Estimates, from a fitted model

compound | ML-estimated band gap [eV]
K0.02Ag0.98O | 1.09
Ru3Ir0.9Sb0.1O8 | 0.53
Ag2S0.8Te0.2 | 0.69
Na3Sb0.75As0.25S4 | 2.82
RbI3(TeO6)2 | 3.30
Na3ScS4O15 (P21/c, monoclinic) | 5.98
GeS0.81Se0.19 | 1.46
Cd0.04Cu0.96WO4 | 2.39
Cd3Cs3GaTe6 | 2.15
ZrFeCoO2F5 | 2.50
TlNiHO3 | 1.88
Si0.9Sn0.1 | 0.88
Nd2La6H6O15 (C2/c, monoclinic) | 4.98
Sn0.91Ca0.09Se | 0.82
NdSBO2 | 3.82
RbSnBr3 | 2.20
Al0.2Ga0.8As0.9P0.1 | 1.77
CaY2S4 (Pnma, orthorhombic) | 2.97
ZnS0.9Se0.1 | 3.36
BaSmAgO3 | 3.19
Ta9AsO25 | 4.21
BaAg9SnSbSe9 | 1.20
In0.89Sn0.11N | 1.18
K2Os0.92Pt0.08Br6 (Fm-3m, cubic) | 1.69